Source of all values: a machine-learned model estimating the named method's output, not calculations or measurements. Some random noise has been added.

Checked the ML-predicted HSE06 stepwise interstitial binding energy for the dopant-decorated vacancy In4V in germanium after capturing one Fe atom in an interstitial position (remark: all defects neutral) and got 1.6 eV.
In ML-predicted r2SCAN, the work of separation after relaxation associated with Ni(111) on Hf-ended orthorhombic perovskite-type SrHfO3(010) with S at an areal density of 5.0 nm^-2 where the two meet (remark: not checked against measurements) is 0.1 J/m².
Applied to Mo(110) in contact with rock salt-type TiN(110) across an interface containing a sheet density of 1.2e15 C atoms per cm² (remark: not checked against measurements), ML-predicted r2SCAN gives the relaxed interfacial work of separation as 3.06 J/m2.
Our ML-predicted r2SCAN estimate of the best-site segregation energy for the Zr_i defect at the interface of Si(110) with an overlayer of IrO2 (remark: an idealized interface) is about -3.9 eV.
The short answer is that the ML-predicted HSE06 total binding energy (energy released on assembling the neutral cluster from isolated neutral defects) for a monovacancy with three C and one Sn substituted in its first shell in silicon is about 1.7 eV.
The predicted relaxed separation work (lower of the values for leaving the impurity on the film or on the substrate) for Ta2C(01-12) (anti-CdI2 structure) covered first with Cl at a dose of 4.4e14 cm^-2 and then with Cu(111) (remark: this method has passed no lab check, and failed one on pairs that react), using ML-predicted r2SCAN+rVV10, is 1.3 J/m2.
Property: binding energy (energy released when two neutral defects form a neutral pair); system: the nearest-neighbour pair of a single W interstitial and one Na atom in place of a host Ge atom in Ge; ML-predicted HSE06 value: 2.84 eV.
Result for Os(0001) in contact with TaN(10-11) (ε-TaN structure) across an interface containing 12.6 atoms/nm² of S (remark: not checked against measurements), ML-predicted r2SCAN level, relaxed interfacial work of separation: about 2.5 J/m².
When MoAl5 (relaxed from COD 1522874) on Ge(111) with As on the Ge sublattice at the interface (remark: an idealized interface) is treated with ML-predicted r2SCAN, the best-site segregation energy (interface minus semiconductor interior) is -1.62 eV.
Next is a complex of a single Mo atom replacing Ge and a single F interstitial at nearest-neighbour separation in Ge (Fd-3m) (remark: all defects neutral), where ML-predicted HSE06 puts the defect-pair binding energy at about 1.3 eV.
If ML-predicted HSE06 is used for a defect pair in Si (Fd-3m) with the Li interstitial next to the Pd_i defect, the resulting neutral-pair binding energy (positive when the pair is more stable than its separate neutral parts) is 0.89 eV.
Applied to a dopant-vacancy complex of composition CAs3V in silicon, ML-predicted HSE06 gives the total complex binding energy (summed formation energies of the neutral constituents minus that of the neutral cluster) as 6.12 eV.
